Machine-learning estimates, not calculations

compound; symmetry; case; theory; remark; result
diamond cubic elemental silicon; Fd-3m, No. 227; complex formed by palladium on a lattice site and palladium on a lattice site; estimated HSE06; -; E_bind (Pd_Si^{-} + Pd_Si^{0} -> (Pd_Si–Pd_Si)^{-}, energy released on pairing) 1.25 eV
alpha-aluminium oxide; -; complex formed by a silicon substitutional on oxygen and a zinc substitutional on aluminum; surrogate HSE06; shallow levels aren't counted; (5+/3+) thermodynamic transition level above the valence band edge 1.8 eV
w-aluminium nitride; -; complex formed by an iron substitutional on aluminum and a tin substitutional on aluminum; estimated HSE06; shallow levels aren't counted; (+/0) thermodynamic transition level above the valence band edge 2.75 eV
beta-Ga2O3; C2/m; C on O's site next to Ga on O's site; estimated HSE06; shallow levels aren't counted; (7+/5+) thermodynamic transition level above the valence band edge 1.24 eV
monoclinic hafnium dioxide; -; complex formed by a barium substitutional on hafnium and nitrogen at an interstitial site; ML-estimated HSE06; shallow levels aren't counted; (-/3-) thermodynamic transition level below the conduction band edge 2.47 eV
sphalerite-type cadmium(II) telluride; -; complex formed by a fluorine substitutional on tellurium and an iodine substitutional on tellurium; ML-estimated HSE06; -; E_bind (F_Te^{-} + I_Te^{+} -> (F_Te–I_Te)^{0}, energy released on pairing) 0.62 eV
cubic Y2O3; Ia-3; Ca on Y's site next to La on Y's site; ML-predicted HSE06; shallow levels aren't counted; acceptor ionization energy (0/-) 0.73 eV
zinc-blende gallium(III) antimonide; F-43m, No. 216; complex formed by a sodium substitutional on gallium and a niobium substitutional on gallium; surrogate HSE06; shallow levels aren't counted; acceptor ionization energy (0/-) 0.1 eV
rock-salt magnesia; Fm-3m, No. 225; magnesium-vacancy-assisted migration of magnesium-site arsenic, q = +1; ML-predicted r²SCAN; -; migration barrier 2.91 eV
diamond-cubic germanium; -; complex formed by chlorine on a lattice site and phosphorus on a lattice site; ML-HSE06; shallow levels aren't counted; (+/0) thermodynamic transition level above the valence band edge 0.46 eV
rutile SnO2; P42/mnm; Ca on Sn's site next to Mo on Sn's site; ML-HSE06; -; E_bind (p-type limit, E_F = E_v, energy released on pairing) 0.34 eV
4H-carborundum; -; complex formed by a bismuth substitutional on silicon and iron at an interstitial site; surrogate HSE06; shallow levels aren't counted; (+/0) thermodynamic transition level above the valence band edge 2.12 eV